Calculated results with some random noise added

wurtzite AlN (space group P63mc), N vacancy and Si substituting for Al side by side | approximate HSE06 | binding energy (positive if they attract) (Si_Al(+1) + v_N(-1) → Si_Al–v_N(0)): 1.35 eV
polar orthorhombic HfO2 (space group Pca21), interstitial O immediately neighbouring substitutional Zr on the Hf site | approximate HSE06 (remark: the host may rearrange around Zr_Hf–O_i(+2)) | transition level above valence band (+2/0): 1 eV
monoclinic ZrO2 (space group P21/c), O vacancy next to Mg occupying one Zr site | approximate HSE06 (remark: the host may rearrange around Mg_Zr–v_O(+2); the host may rearrange around Mg_Zr(+2)) | pair binding energy for a Fermi level at the host's own trapped hole's level: 0.21 eV
monoclinic Ga2O3, Ge at a Ga site beside a Ca atom occupying a Ga site | approximate HSE06 | energy of the +1/0 transition above the valence band top: 0.86 eV
molybdenite (MoS2) (space group P63/mmc), substitutional chlorine on the sulfur sublattice next to a molybdenum vacancy | approximate HSE06 | stabilization energy of the pair in Cl_S(+1) + v_Mo(-1) → Cl_S–v_Mo(0): 1.55 eV
silicon, Se at a Si site beside a Bi atom occupying a Si site | approximate HSE06 | binding energy (positive if they attract) (Bi_Si(0) + Se_Si(0) → Bi_Si–Se_Si(0)): 1.67 eV
HfZrO4 (space group Pc), Sc_Hf substitution beside substitutional F on the O sublattice, an ordered alloy | approximate HSE06 | binding energy (positive if they attract) (F_O(0) + Sc_Hf(-1) → F_O–Sc_Hf(-1)): 0.17 eV
2H-WS2, Cl occupying one S site and an empty W lattice site on neighbouring sites | approximate HSE06 | binding energy for all-neutral constituents: 2.7 eV